{"compound": "CsBi3O4I2", "space_group": "Amm2", "method": "ML-r2SCAN", "predicted band gap Eg [eV]": 2.38}
{"compound": "SnO(001) on Sn(110)", "method": "ML-r2SCAN+rVV10", "remark": "this method failed a lab check", "work of separation [J m-2]": 0.53}
{"compound": "BaAg2O2", "space_group": "I41/amd", "system": "Pt substitutional on O (Pt_{O})", "method": "ML-r2SCAN with HSE06 band edges", "remark": "further charges may be stable", "(0/1-) CTL above the VBM [eV]": 2.02}
{"compound": "Tl2BaSnTe4", "space_group": "P-421c", "method": "ML-r2SCAN", "modulus of elasticity in shear [GPa]": 10.1}
{"compound": "amorphous Co0.31Fe0.23Ni0.22B0.24", "method": "ML-r2SCAN", "remark": "a learned potential made the glass", "volumetric mass density [g/cm³]": 7.95}
{"compound": "Cu5Nb3", "space_group": "P21/m", "method": "ML-r2SCAN", "ΔHf [eV atom⁻¹]": 0.02}
{"compound": "V5Mo4In", "space_group": "P4/mmm", "method": "ML-r2SCAN", "modulus of elasticity in shear [GPa]": 68}
{"compound": "KAl2SnBiTe2S4", "space_group": "P21", "method": "ML-r2SCAN+rVV10", "ΔHf [eV atom⁻¹]": -0.87}
{"compound": "CdAl2O4", "space_group": "Pnma", "system": "N substitutional on O (N_{O})", "method": "ML-HSE06", "remark": "further charges may be stable", "(1+/0) CTL above the VBM [eV]": 0.77}
{"compound": "Ni4O3Sb", "space_group": "I4/mmm", "system": "(1 0 2) slab", "method": "ML-r2SCAN", "vacuum work function [eV]": 4.50}
{"compound": "Y3Fe3Si2Mo2O16", "space_group": "R3m", "method": "ML-r2SCAN", "clamped-ion dielectric permittivity ε(∞)": 5.40}
{"compound": "amorphous SiO2/HfO2 with an oxide layer of 50% Ac and 50% Rb, at 3.6×10¹⁴ cations/cm²", "method": "ML-r2SCAN", "remark": "a learned potential made the glass; this method failed a lab check; the HfO2 is largely crystalline", "ΔVT [V]": -1.340}